Estimates for ideal, clean interfaces

According to ML-estimated r²SCAN+rVV10, a film of hexagonal NbN(101̄0) on cubic TiIr₃(110) has a work of separation of 3.1 J/m².

According to ML-estimated r²SCAN+rVV10, YF₃(111) covered by Ag(001) (remark: this method failed a lab check: a work of adhesion's change between two substrates) has a work of separation of 0.5 J/m².

At the ML-estimated r²SCAN+rVV10 level, a film of fluorite-type PtIn₂(111) on hexagonal InGaO₃(101̄0) (remark: this method failed a lab check: work of separation) shows a work of separation of 1.1 J/m².

At the ML-estimated r²SCAN+rVV10 level, a film of cubic ScSb(100) on cubic PbS(100) (remark: this method failed a lab check: work of separation) shows a work of separation of 1.2 J/m².

According to ML-estimated r²SCAN+rVV10, Pm-3m TmIn3(110) on Pm-3m TiIr3(110) has a work of separation of 3.7 J/m².

At the ML-estimated r²SCAN+rVV10 level, a film of FeB-type TiB(001) on tetragonal TiAl(001) shows a work of separation of 4.7 J/m².

According to ML-estimated r²SCAN+rVV10, a film of cubic Ir(100) on cubic LaS(100) has a work of separation of 2.9 J/m².

At the ML-estimated r²SCAN+rVV10 level, P-6m2 WC(10-10) on Pm-3m ScPt3(100) shows a work of separation of 5 J/m².

According to ML-estimated r²SCAN+rVV10, a film of tetragonal Zr₂Si(101) on hexagonal NbAu₂(112̄0) has a work of separation of 3.4 J/m².

At the ML-estimated r²SCAN+rVV10 level, P63/mmc Ta4AlC3(0001) on Pm-3m CoAl(110) shows a work of separation of 4.8 J/m².

According to ML-estimated r²SCAN+rVV10, a film of monoclinic YTaO₄(010) on monoclinic B₄C(010) has a work of separation of 1.7 J/m².

At the ML-estimated r²SCAN+rVV10 level, Pm-3m PrHg(111) on P63/mmc Ru(0001) shows a work of separation of 3.1 J/m².

At the ML-estimated r²SCAN+rVV10 level, a film of inverse perovskite Ti₃InN(100) on Cu3Au-type NbIr₃(100) shows a work of separation of 5.2 J/m².

At the ML-estimated r²SCAN+rVV10 level, a film of monoclinic ScTaO₄(110) on tetragonal NiSi₃P₄(102) shows a work of separation of 1 J/m².

According to ML-estimated r²SCAN+rVV10, TiAl(101) on NaTaO3(010) (orthorhombic perovskite structure) (remark: this method failed a lab check: a work of adhesion's change between two substrates) has a work of separation of 1 J/m².

At the ML-estimated r²SCAN+rVV10 level, a film of cubic YIr₂(111) on C11b TaNi₂(112) shows a work of separation of 4.9 J/m².